Values estimated by a neural network for possibly hypothetical materials (not calculations):

compound; functional; remark; formation energy [eV/atom]
amorphous Zr49Cu14Mo17N20; ML-r2SCAN meta-GGA; a learned potential made the glass; -0.6